monoclinic diyttrium tritelluride [C2/m] / ML-r²SCAN and r²SCAN+rVV10 / high-frequency dielectric constant 8.2